At the ML-r2SCAN level, H solute in Cu at 500 K shows a free energy of grain boundary segregation of -0.22 eV. According to ML-r2SCAN, Sn solute in Rh at 500 K has a free energy of grain boundary segregation of -0.55 eV. At the ML-r2SCAN level, Al solute in Ta at 550 K shows a free energy of grain boundary segregation of -0.62 eV. At the ML-r2SCAN level, Sb solute in Au at 750 K shows a free energy of grain boundary segregation of -0.34 eV.